Neural-network predictions for known or invented materials

When VNb2TaLa4O16 in P-1 is calculated with ML-r2SCAN+rVV10, the shear modulus is 48.6 GPa.